Approximate values from a learned model for real and hypothetical materials.

ML-r2SCAN meta-GGA gives a neutral Rh vacancy defect in RhPd7 (R-3m) (Rh-rich) an E_f of 0.99 eV.
ML-r2SCAN+rVV10 gives the ordered Ga0.875Al0.125Sb0.5As0.5(0 0 1) surface (P2) an E_surf of 0.82 J m-2.
ML-DFT (PBEsol) gives the K2RbBi2NbV2O12(0 1 0) surface (C2/c) a VBM depth below vacuum of 5.30 eV.
ML-r2SCAN+rVV10 gives K2RbAcSn2S7 (P4/mmm) an electron effective mass m* of 0.49 m0.